ML estimates for materials that may not exist (not first-principles results):

We ran ML-r2SCAN meta-GGA on the (100) surface of BaNiGe3 (I4mm) and found that its work function is 3.5 eV.
We ran ML-r2SCAN+rVV10 with HSE06 band edges on the monoclinic bismuth scandate (010)/cubic titanium cobalt antimonide (110) heterointerface and found that its valence offset (film less substrate) is -2.3 eV.
We ran ML-r2SCAN meta-GGA on a (201)-oriented surface of Sr3Pd2Bi4 intermetallic (No. 12) and found that its surface energy is 0.5 J/m².
We ran ML-r2SCAN+rVV10 on amorphous Sn51Zr29Ga20 oxide (remark: a learned potential made the glass) and found that its Young's modulus is 130 GPa.